# Learned estimates of DFT results for real and hypothetical materials

Formula	Method	Remark	Formation energy [eV/atom]
amorphous 39.9Al₂O₃·36.4MgO·12.6SiO₂·11.2TiO₂	ML-DFT (r2SCAN)	a learned potential made the glass	-3.06
amorphous 91.3SiO₂·8.7Sc₂O₃	ML-DFT (r2SCAN)	a learned potential made the glass	-3.01
amorphous 50.3SiO₂·35.4MgO·14.3Ta₂O₅	ML-DFT (r2SCAN)	a learned potential made the glass	-2.94
amorphous 71.2SiO₂·22.7Al₂O₃·6.1MgO	ML-DFT (r2SCAN)	a learned potential made the glass	-2.97
amorphous Sb56Al23Mg21 oxide	ML-DFT (r2SCAN)	a learned potential made the glass	-2.30
amorphous 43.4La₂O₃·33.6Al₂O₃·23SiO₂	ML-DFT (r2SCAN)	a learned potential made the glass	-3.41
amorphous Ge₁₅Si₁₅Se₅₅S₁₅	ML-r2SCAN+D3	a learned potential made the glass	-0.30